Estimates, from a fitted model

# ML-estimated electron affinity [eV]; ML-estimated incompressibility [gigapascals]; ML-estimated thermal conductivity [W/(m K)]; ML-estimated coefficient of linear thermal expansion [10⁻⁶/K]; ML-estimated band gap [eV]
Al6Sb2SO15, 2.58, 70, 2.86, 6.6, 4.92
Rb2ZnTi5AgS5N5, 2.81, 75, 1.85, 13.3, 1.33
GeH6CNCl3, 2.88, 10.4, 1.01, 30.4, 4.28
Cd3FeP3, 4.09, 68, 2.39, 10.5, 0.80
lead tetrabromide, 4.95, 11.3, 0.55, 32.3, 2.12
Rb3Ta2Ag3Se8, 2.94, 16.1, 0.59, 23.8, 2.12
Sn0.72Zn1.28N2, 4.29, 140, 23.7, 5.7, 1.41